Zr2Zn2As3 (zirconium zinc arsenide) in #12, (001) facet | ML-r²SCAN | surface energy per unit area 0.53 J m⁻²
intermetallic Ni9Al2Sn in #123, (102) facet | ML-r²SCAN | surface energy per unit area 2.10 J m⁻²
Ag2Ga2Se3S in C2, (001) surface | ML-r2SCAN+rVV10 | surface energy per unit area 0.51 J m⁻²
Sr2IrSi3 (strontium iridium silicide) in #69, (010) facet | ML-r²SCAN | surface energy per unit area 1.10 J m⁻²